Calculated results with some random noise added

Y2O3 (Ia-3), Au_int [-1], bixbyite by approximate r2SCAN -> hopping barrier for long-range diffusion (in all three dimensions) 1.88 eV
rutile TiO2, vacancy-mediated Cl_O (V_O partner) with charge +3 by approximate HSE06 -> kinetic barrier to long-range diffusion (in all three dimensions) 1.31 eV
bixbyite Sc2O3, interstitially diffusing F carrying total charge -1 by approximate r2SCAN -> migration barrier (in all three dimensions) 1.85 eV